# Surrogate-model predictions for materials that may not exist (not first-principles results)

When the (001) surface of Ga2Th2O7 (C2/c) (from the bulk band edges) is calculated with ML-HSE06 hybrid DFT, the E<sub>vac</sub> − E<sub>VBM</sub> is 7.08 eV.